Estimates, from a fitted model

# ML-estimated hardness [GPa]; ML-estimated characteristic Debye temperature [K]
ScGe3 | 2.5 370
V5Fe | 4.7 450
Pt$_3$O | 3.8 220
Si2Ru | 12 600
CoPr6Sb2 | 3.1 190
Ta$_{0.78}$Nb$_{2.22}$ (P6$_3$/mmc, #194) | 1.1 260
Mo$_6$Ce | 5.3 320
PdFeCuSe | 2.3 220
NiB2 | 19 740
Cs$_7$Se$_3$ | 0.40 120
Al2CrO | 5.9 540
Pd$_5$V (P6/mmm, #191) | 2.7 310
Y21Mn8Bi7C12 | 5.6 290
Sr6Mn23 | 3.5 270
Pt$_{2.399}$Ir$_{0.012}$Fe$_{0.6}$Ni$_{0.962}$Cu$_{0.027}$ | 3.0 290
K$_{2.7}$S$_{0.3}$InP$_2$ | 1.6 220